Estimates, from a fitted model

YbHO₂ (Fd3̄m) has an ML-estimated highest phonon frequency of approximately 1711 cm⁻¹.